Estimates, from a fitted model

At ambient conditions the ML-estimated bandgap of SrBiS2Cl is 1.7 eV.
In the case of CsZrCuSe2.07S0.93, the room-temperature ML-estimated bandgap is 1.4 eV.
The ML-estimated band gap characteristic of lithium lutetium oxide (LiLuO2) is 6.06 electronvolts.
Recall that the ML-estimated band gap of Nd5O4(WO3)2F3 is 0.71 electron-volts.